ML-DFT (r2SCAN) gives intermetallic TaNbPt2 in P4/mmm an elastic constant (C12) of 196 GPa.
ML-DFT (r2SCAN) gives Pd3Au2Al in Fd-3m a Poisson ratio of 0.382.
ML-DFT (r2SCAN) predicts that the iron arsenide Fe5As3 in P63/mmc has an elastic constant (C44) of 26.5 GPa.
ML-r²SCAN+U gives S2MnZrO6 in Fm-3m (at 300 K) a tunnelling percent of conductivity of 18.8.